CaTm2Te3O6F8 (No. 7), temp. 300 K / ML-r2SCAN meta-GGA / median lifetime (heat carriers) 6.7 ps
ordered Mg0.32Zn0.48Hg0.2Te0.8Se0.2 (No. 166), temp. 300 K / ML-r2SCAN+rVV10 / median lifetime (heat carriers) 16.0 ps